Rough figures, taken from calculations and perturbed at random.

With approximate r²SCAN, the strongest segregation energy for the Au(Al) alloy at 700 K is -0.29 eV.
Modelling diffusion of La-site Hf via La vacancies in hexagonal La$_{2}$O$_{3}$ (P-3m1, q = -2) with approximate r²SCAN, one finds that the upper bound for the barrier height of long-range 3-D migration is about 3.55 eV.
In this work, the upper bound for the barrier height of long-range 3-D migration for O$_{i}$ diffusion in Ru at the approximate r²SCAN level is 1.2 eV.
If you need the interface separation energy for P21/c La2Si2O7(001) on Pnma GeSe(100), approximate r²SCAN+rVV10 gives about 0.6 J m⁻².
Evaluating the trap level E$_{t}$ − E$_{v}$ (2-/3-) for the Si$_{Hf}$-V$_{O}$ complex in orthorhombic HfO$_{2}$ (hafnium oxide) (Pca2$_{1}$) with approximate PBE0 gives 5.70 eV.
